Machine-learning estimates, not calculations

wurtzite GaN, Ta at a site normally held by Ga directly beside O on the N sublattice; estimated HSE06 (remark: shallow levels aren't counted); ε(+3/+2) above the valence band maximum: 1.74 eV
cubic GaP, first-neighbour pair formed by the Ga monovacancy and a single C interstitial; surrogate HSE06 (remark: shallow levels aren't counted); thermodynamic charge transition level (+1/0) from the valence band: 0.54 eV
β-Ga2O3, Ca on Ga's site next to Ta on Ga's site; estimated HSE06; defect-pair binding energy for Ca_Ga(0) + Ta_Ga(+2) → Ca_Ga–Ta_Ga(+2): 0.47 eV
zinc-blende InP, boron on the indium site next to a Sn_In substitution; ML-predicted HSE06; binding energy in the neutral charge state: -0.03 eV
zinc-blende BAs, N occupying one As site with one Re atom in place of a host B atom as its nearest neighbour; ML-estimated HSE06 (remark: shallow levels aren't counted); thermodynamic +2/+1 level above the valence band: 0.08 eV
TiO2, Br interstitial [+3], rutile; ML-r2SCAN; kinetic barrier to long-range diffusion: 1.18 eV
α-Al2O3, lanthanum in place of one aluminum atom next to niobium at an aluminum site; estimated HSE06 (remark: shallow levels aren't counted); -1/-2 thermodynamic level below the CBM: 0.53 eV
bromellite (BeO), H interstitial next to the Li_i defect; ML-predicted HSE06 (remark: shallow levels aren't counted); +2/0 ionization level above the VBM: 4.5 eV
rock-salt MgO, complex of Hf at a site normally held by Mg and C on the O sublattice at nearest-neighbour separation; surrogate HSE06; stabilization energy of the pair in C_O(-1) + Hf_Mg(+2) → C_O–Hf_Mg(+1): 1.86 eV
wurtzite ZnO in P63mc, Na_Zn-C_i pair; estimated HSE06 (remark: shallow levels aren't counted); ε(+1/0) above the valence band maximum: 1.67 eV
Si, interstitial vanadium diffusion, -1 charge state; estimated DFT-HSE06; migration barrier: 1.38 eV
diamond, C-site Ag with an adjacent C vacancy, q = +1; surrogate HSE06; hopping barrier for long-range diffusion: 8.69 eV
rhombohedral perovskite LaAlO3, V_La defect and Ag on the La sublattice on neighbouring sites; estimated HSE06 (remark: shallow levels aren't counted); energy of the 0/-1 transition above the valence band top: 0.5 eV
Si2N2O, As interstitial, q = +3, orthorhombic; surrogate r2SCAN; migration energy: 1 eV
bixbyite In2O3, nearest-neighbour pair of Be occupying one In site and a single P atom replacing In; ML-HSE06; stabilization energy of the pair in Be_In(-1) + P_In(+2) → Be_In–P_In(+1): 1.21 eV
GeO2, S in interstitial configuration with charge -2, α-quartz; ML-predicted r2SCAN; migration enthalpy: 0.46 eV
hafnon, HfSiO4, Ni_i with charge +1; surrogate HSE06; kinetic barrier to long-range diffusion: 0.41 eV
zinc-blende AlAs, Te atom occupying an As site next to an extra, interstitial Fe atom; ML-predicted HSE06 (remark: shallow levels aren't counted); +2/+1 charge-state transition energy above the VBM: 0.56 eV
bulk 2H-MoS2, nearest-neighbor pair of a H_i interstitial and Be at a Mo site; estimated HSE06; binding energy of the -2 complex: 1.76 eV
HfZrO4 in Pc, substitutional B on the Hf site with Zn occupying one Zr site as its nearest neighbour, an ordered alloy; ML-estimated HSE06 (remark: shallow levels aren't counted); location of ε(+1/0) above the valence band edge: 0.96 eV
monoclinic ZrO2, K at a Zr site beside substitutional Ge on the Zr sublattice; surrogate HSE06; equilibrium binding energy at the host's own trapped hole's level: 0.95 eV
cubic BN, Mo_B-Li_i pair; ML-predicted HSE06; binding energy (positive if they attract) (Mo_B(-1) + Li_i(+1) → Mo_B–Li_i(0)): 2.32 eV
fluorite CaF2, -1 state of interstitially diffusing Al; ML-predicted HSE06; migration barrier: 0.89 eV
zinc-blende GaAs, substitutional W on the Ga sublattice paired with a Zn_Ga substitution; ML-HSE06; binding energy (positive if they attract) (W_Ga(+3) + Zn_Ga(-1) → W_Ga–Zn_Ga(+2)): 0.74 eV
2H-WSe2, complex of Si substituting for W and an O_i interstitial; surrogate HSE06; association energy for Si_W(-2) + O_i(0) → Si_W–O_i(-2): 0.44 eV
hcp Co, Na(Co) diffusing via V(Co); estimated r2SCAN; migration barrier: 1.3 eV
crystalline InGaZnO4, with Ga and Zn ordered in rows, nearest-neighbour pair of Ba occupying one Ga site and Ga substituting for Zn; ML-predicted HSE06; energy gain upon Ba_Ga(-1) + Ga_Zn(+1) → Ba_Ga–Ga_Zn(0): 0.44 eV
HfO2 in Pca21, Al atom occupying a Hf site paired with a Co_i interstitial; ML-HSE06; binding energy (positive if they attract) (Al_Hf(-1) + Co_i(+3) → Al_Hf–Co_i(+2)): 1.67 eV
SiGe, ordered as zinc blende (the real alloy is random), substitutional Sb on the Si site next to the Al_Ge substitutional defect; ML-estimated HSE06; binding energy when E_F lies at the valence band's top: 0.58 eV
4H-SiC, Ge_C-Fe_i pair; estimated HSE06; defect-pair binding energy for Ge_C(0) + Fe_i(0) → Ge_C–Fe_i(0): 0.18 eV
alpha-quartz SiO2 in P3221, substitutional F on the O site next to an interstitial K atom; ML-HSE06; binding energy (positive if they attract) (F_O(-1) + K_i(-1) → F_O–K_i(-2)): 0 eV
Cu2O, Be interstitial with charge +2, cuprite; ML-predicted r2SCAN; kinetic barrier to long-range diffusion: 0.67 eV